Estimates, from a fitted model

# ML-estimated shear modulus [GPa]
FeRhF6 = 33
Cs14As2(N2O)3 = 6.5
PtMoGe = 67
SrRbF3 = 22
Ti2InNi2Sb = 62
Ga0.23Cu2Ge0.77Se3 = 24
Bi2Se2.7S0.3 = 20
VAlB = 140
Ti2AlCl = 53
MnSb0.69P0.31 = 41
VSbSe4 = 14
ordered Zr0.6Hf0.4 = 42
Sr3AlIn = 13
monoclinic NaSeNO2 (space group P2_1/c) = 14
AlNi2B2 = 100
sulphur monoxide = 6.5
TmI4 = 6.8
LuF2 = 39
AgTm(SeO4)2 = 26
Zr3Si2Ge = 90
Zn2GeSe4 = 25
Ta0.98Nb0.02C0.994 = 220
cubic CrCoPt (space group Fm-3m) = 100
tetragonal CrTa0.8Sb0.2O4 (space group P4_2/mnm) = 110